Estimated by a model fitted to DFT

film of Co2MnGe(111) on YbIn(111) | ML-r²SCAN+rVV10 | ideal work of separation (W_sep) 3.17 J/m^2
film of Pt2Ge3(201) on Pb3O4(100) | ML-r²SCAN+rVV10 (remark: this method failed a lab check: work of separation) | ideal work of separation (W_sep) 1.43 J/m^2
R-3m PtTe(0001) on Pm-3m ScPd3(110) | ML-r²SCAN+rVV10 | ideal work of separation (W_sep) 1.89 J/m^2
Amm2 KNbO3(100) on I4/mcm RbN3(112) | ML-r²SCAN+rVV10 | ideal work of separation (W_sep) 0.49 J/m^2
P42/mnm RuO2(100) on C2/m Ga4GeO8(001) | ML-r²SCAN+rVV10 (remark: this method failed a lab check: work of separation) | ideal work of separation (W_sep) 1.51 J/m^2
film of TiSi2(010) [Cmcm] on VN(100) | ML-r²SCAN+rVV10 | ideal work of separation (W_sep) 2.49 J/m^2
film of Zr3Si(100) on Ti2AlC(0001) | ML-r²SCAN+rVV10 | ideal work of separation (W_sep) 3.49 J/m^2
film of SiS2(110) on CaO(100) | ML-r²SCAN+rVV10 | ideal work of separation (W_sep) 0.24 J/m^2
film of NbIr3(100) on CdF2(111) | ML-r²SCAN+rVV10 (remark: this method failed a lab check: work of separation) | ideal work of separation (W_sep) 1.68 J/m^2
film of Al(100) on RbCl(100) | ML-r²SCAN+rVV10 (remark: this method failed a lab check: work of separation) | ideal work of separation (W_sep) 0.23 J/m^2
film of Ge2As2Te5(0001) on La2O2S(0001) | ML-r²SCAN+rVV10 | ideal work of separation (W_sep) 0.4 J/m^2
film of TbZn(110) on ZrPtGe(001) | ML-r²SCAN+rVV10 | ideal work of separation (W_sep) 3.12 J/m^2
film of KBiS2(10-14) on cubic ZrO2(111) | ML-r²SCAN+rVV10 | ideal work of separation (W_sep) 0.49 J/m^2
film of Ti6Ge5(010) on NaTmS2(10-14) | ML-r²SCAN+rVV10 (remark: this method failed a lab check: work of separation) | ideal work of separation (W_sep) 1.08 J/m^2
film of ZrNi3(0001) on MgO2H2(0001) | ML-r²SCAN+rVV10 (remark: this method failed a lab check: work of separation) | ideal work of separation (W_sep) 0.85 J/m^2
film of Ta2Si(211) on hexagonal C(0001) | ML-r²SCAN+rVV10 | ideal work of separation (W_sep) 0.48 J/m^2
film of NbPd3(001) on TaP(001) | ML-r²SCAN+rVV10 | ideal work of separation (W_sep) 4.9 J/m^2
film of LaGa2(10-11) on MoP(0001) | ML-r²SCAN+rVV10 | ideal work of separation (W_sep) 3.38 J/m^2
film of TaIr3(111) on CoSn(20-21) | ML-r²SCAN+rVV10 | ideal work of separation (W_sep) 3.83 J/m^2
Fm-3m Co2MnSi(111) on Pnma GeSe(100) | ML-r²SCAN+rVV10 (remark: this method failed a lab check: work of separation) | ideal work of separation (W_sep) 2.36 J/m^2
film of Mo3Ga(110) on ScAlO3(100) | ML-r²SCAN+rVV10 (remark: this method failed a lab check: work of separation) | ideal work of separation (W_sep) 2.3 J/m^2
film of Co2MnSi(211) on K3As(0001) | ML-r²SCAN+rVV10 (remark: this method failed a lab check: work of separation) | ideal work of separation (W_sep) 0.9 J/m^2
film of WB2(0001) on BaCu4S3(010) | ML-r²SCAN+rVV10 (remark: this method failed a lab check: work of separation) | ideal work of separation (W_sep) 0.69 J/m^2
film of Mo2C(101) on ScS(100) | ML-r²SCAN+rVV10 | ideal work of separation (W_sep) 2.85 J/m^2
film of Y3TaO7(110) on Sc2O2S(0001) | ML-r²SCAN+rVV10 | ideal work of separation (W_sep) 2.13 J/m^2
film of BaZrN2(001) on SmSF(001) | ML-r²SCAN+rVV10 | ideal work of separation (W_sep) 0.65 J/m^2
Pm-3m NdHg(110) on Fd-3m ZrW2(110) | ML-r²SCAN+rVV10 | ideal work of separation (W_sep) 3.19 J/m^2
film of PdS2(001) on ZrSe3(001) | ML-r²SCAN+rVV10 | ideal work of separation (W_sep) 0.31 J/m^2
film of Bi(0001) on Tl2PtCl6(111) | ML-r²SCAN+rVV10 (remark: this method failed a lab check: work of separation) | ideal work of separation (W_sep) 0.39 J/m^2
film of PdHg(110) on Nb3Ge(111) | ML-r²SCAN+rVV10 | ideal work of separation (W_sep) 2.79 J/m^2
Al(111)/PtSi(210) (MnP structure) | ML-r²SCAN+rVV10 (remark: this method has passed no lab check, and failed one on pairs that react) | separation work 2.33 J/m^2
R-3m B13C2(0001) on P21/c MoO2(10-1) | ML-r²SCAN+rVV10 | ideal work of separation (W_sep) 3.97 J/m^2